Ti2AlC on H-terminated diamond(110) by ML-r2SCAN with HSE06 band edges (remark: this method failed a lab check) -> φBn 4.91 eV
Ho2OS2 (P21/c), substitutional Zr on the Ho site by ML-DD-RSH-CAM (remark: further charges may be stable; 4f levels left out) -> acceptor ionization energy (1-/0) 3.68 eV
Y6C3N2 (C2/m), (110) surface by ML-r²SCAN -> ΔE_ads(CO) at the r²SCAN level -2.56 eV
ordered Ga0.5Al0.5P (R3m), temperature: 300 by ML-r²SCAN -> isotopically pure average lattice thermal conductivity at 300 K (r2SCAN, BTE) 61 W/(m·K)
a-Ge-Se-As (40 at.% Se and 18 at.% As, balance Ge) by ML-r2SCAN+D3 (remark: a learned potential made the glass) -> formation energy E_f -0.06 eV/atom
manganese palladium oxide (MnPdO6) (P1) by ML-r2SCAN+rVV10 -> elastic shear modulus 26.0 GPa
ScTiMn3Ga intermetallic (C2) by ML-r²SCAN -> formation energy from the elements -0.24 eV/atom
Pd3P2S8 (P-3m1), substitutional N on the S site by ML-HSE06 (remark: further charges may be stable) -> acceptor ionization energy (1-/0) 1.11 eV
AsTe3 (P321), absolute temperature 300 K by ML-r²SCAN -> phonon thermal conductivity of the isotopically pure crystal 0.82 W/(m·K)
Y2PdPt intermetallic (Pmn21) by ML-r²SCAN -> predicted band gap Eg 0.00 eV
BaRa2Y6Te12 (Cmcm) by ML-r2SCAN+rVV10 -> elastic shear modulus 20.5 GPa
hafnium tin boride (Hf3Sn2B4) (P-6m2) by ML-PBEsol -> elastic shear modulus 95 GPa
a-Al2O3–AuCu interface, interfacial oxygen 4.5 nm⁻² by ML-r²SCAN (remark: a learned potential made the glass) -> unrelaxed work of separation 2.27 J/m²
magnesium cobalt niobium sulfide (Mg2CoNb2S8) (C2/c) by ML-HSE06 -> high-frequency dielectric constant 8.6
ScTa7Nb7ReO40 (310) surface (Cm) by ML-r²SCAN -> VBM depth below vacuum 7.23 eV
sodium gadolinium selenide (NaGdSe2) (R-3), (01-12) facet by ML-r²SCAN -> surface formation energy 0.48 J/m²